Surrogate-model predictions

{"compound": "CaF2", "system": "Be interstitial, q = +2, fluorite-type", "method": "ML-estimated HSE06", "migration barrier [eV]": 0.89}
{"compound": "molybdenite (MoS2)", "space_group": "P63/mmc", "system": "Ta occupying one Mo site paired with Be at a site normally held by Mo at nearest-neighbour distance", "method": "ML-estimated HSE06", "charge-conserving binding energy for Be_Mo(-2) + Ta_Mo(-1) → Be_Mo–Ta_Mo(-3) [eV]": -0.85}
{"compound": "WS2", "space_group": "P63/mmc", "system": "Sb_int, q = -1, bulk 2H", "method": "ML-r2SCAN", "activation energy for migration [eV]": 1}
{"compound": "zinc-blende GaP", "space_group": "F-43m", "system": "nearest-neighbour pair of S occupying one P site and one Cl atom in place of a host P atom", "method": "ML-estimated HSE06", "remark": "shallow levels aren't counted", "transition level below conduction band (+3/+2) [eV]": 1.22}
{"compound": "4H-SiC", "system": "-1 state of C-site Fe with an adjacent C vacancy", "method": "ML-r2SCAN", "activation energy for migration [eV]": 3.98}
{"compound": "wurtzite GaN", "system": "Be at an interstitial site and substitutional Ta on the Ga site side by side", "method": "ML-HSE06", "remark": "shallow levels aren't counted", "ε(+1/0) referenced to the valence band edge [eV]": 3.19}
{"compound": "beta-gallium(III) oxide", "space_group": "C2/m, No. 12", "system": "vanadium at an interstitial site paired with oxygen-site sulfur", "method": "ML-estimated HSE", "complex binding energy ((S_{O}–vanadium_{i})^{3+} formed from S_{O}^{0} + vanadium_{i}^{3+}, positive means attraction) [eV]": 0}
{"compound": "wurtzite ZnO", "system": "V_O-C_i pair", "method": "ML-HSE06", "binding energy of the neutral pair [eV]": 1.08}
{"compound": "bixbyite Sc2O3", "system": "vacancy-assisted Ba on Sc sites (with V_Sc) in the -4 charge state", "method": "surrogate r2SCAN", "migration barrier [eV]": 2.7}
{"compound": "α-Al2O3", "system": "vacancy on the Al sublattice and Li substituting for Al side by side", "method": "estimated HSE06", "binding energy (positive if they attract) (Li_Al(-2) + v_Al(-2) → Li_Al–v_Al(-4)) [eV]": -0.89}
{"compound": "Ge", "system": "Sb on the Ge site paired with a Ge vacancy carrying total charge -2, diamond-cubic", "method": "ML-estimated r2SCAN", "activation energy for migration [eV]": 0.94}
{"compound": "wurtzite AlN", "system": "Be on Al's site next to C on Al's site", "method": "surrogate HSE06", "binding energy (Fermi level at the valence band's top) [eV]": 0.59}
{"compound": "rutile GeO2", "system": "Cd_Ge-Zn_Ge complex", "method": "ML-predicted HSE06", "binding energy for Cd_Ge(0) + Zn_Ge(0) → Cd_Ge–Zn_Ge(0) [eV]": 0.96}
{"compound": "HfO2", "space_group": "Pca21", "system": "S at a site normally held by O in the first coordination shell of the Al_Hf substitutional defect", "method": "estimated HSE06", "energy gain upon Al_Hf(-1) + S_O(+6) → Al_Hf–S_O(+5) [eV]": 3.65}
{"compound": "zinc-blende BAs", "system": "interstitial Ni next to Sr substituting for B", "method": "surrogate HSE06", "binding energy with pair and constituents neutral [eV]": 0.5}
{"compound": "zinc-blende ZnTe", "system": "+2 state of Cr in interstitial configuration", "method": "ML-r2SCAN", "diffusion barrier [eV]": 0.75}
{"compound": "diamond", "system": "P on C's site next to interstitial Cu", "method": "estimated HSE06", "binding energy (positive if they attract) (between neutral defects) [eV]": 2.23}
{"compound": "CuAu-I ordered InGaAs2", "space_group": "P-4m2", "system": "nearest-neighbor pair of silicon on the indium site and an Al_Ga substitution, an ordered alloy", "method": "surrogate HSE06", "Fermi-level-dependent binding energy at mid-gap [eV]": -0.02}
{"compound": "rhombohedral LaAlO3", "system": "Y replacing an Al atom beside Se replacing an O atom", "method": "surrogate HSE06", "remark": "shallow levels aren't counted", "transition level above valence band (+2/0) [eV]": 1.45}
{"compound": "YOF", "space_group": "R-3m", "system": "Ar on interstitial sites carrying total charge 0, rhombohedral", "method": "ML-predicted r2SCAN", "long-range migration barrier [eV]": 1.27}
{"compound": "bixbyite In2O3", "system": "Ta_In substitution beside calcium substituting for indium", "method": "ML-HSE06", "binding energy (positive if they attract) (Fermi level at the host's own trapped hole's level) [eV]": 0.25}
{"compound": "α-quartz SiO2", "system": "nearest-neighbour pair of Li at an interstitial site and a single As atom replacing Si", "method": "ML-HSE06", "charge-neutral pair binding energy [eV]": 4.89}
{"compound": "rutile SnO2", "space_group": "P42/mnm", "system": "Si at a site normally held by O paired with a single Li interstitial at nearest-neighbour distance", "method": "ML-estimated HSE06", "remark": "shallow levels aren't counted", "transition level above valence band (+1/0) [eV]": 2.14}
{"compound": "ZnS", "system": "mobile interstitial Ru with charge 0, zinc-blende", "method": "ML-r2SCAN", "migration barrier [eV]": 0.96}